Provenance: each value below was estimated by a machine-learned model emulating the named method, and none was calculated or measured. Some random noise has been added.

If you need the relaxed work of separation for CuPd(110) deposited over an amount of titanium equivalent to 0.44 ML on WO₃(010) (remark: this method failed a lab check: a work of adhesion's change between two substrates), estimated r²SCAN+rVV10 gives 2.7 J/m2.
We consider Co(0001) on Mo₂C(101) with a sheet density of 1.2e15 aluminum atoms per cm² where the two meet (remark: this method has passed no lab check, and failed one on pairs that react), for which the estimated r²SCAN+rVV10 relaxed separation energy per unit area is 3.2 J/m2.
The estimated r²SCAN+rVV10 value of the work of separation for NiAl(110) bonded to ReB₂(112̄0) with 8.0 atoms/nm² of magnesium in between (remark: this method has passed no lab check, and failed one on pairs that react) is about 2.0 J/m2.
If you need the work of separation after relaxation for Ir(111) bonded to YTaO₄(010) with hydrogen at 0.46 monolayer coverage in between (remark: this method failed a lab check: a work of adhesion's change between two substrates), estimated r²SCAN+rVV10 gives about 0.6 J/m2.
Within estimated r²SCAN, the work of separation (relaxed, with the impurity staying on whichever surface gives the lower energy) for Sn(100) on AlF₃(112̄0) with chromium at a coverage of 2.25 ML between them (remark: not checked against measurements) comes to 0.53 J/m2.
For Sn(100) on V-terminated V₂AlC(0001) with 7.0 atoms of boron per square nanometre where the two meet (remark: not checked against measurements), we find the estimated r²SCAN relaxed work of separation (cost per unit area of detaching the film, with the impurity on the more favourable face) to be 2.2 J/m2.
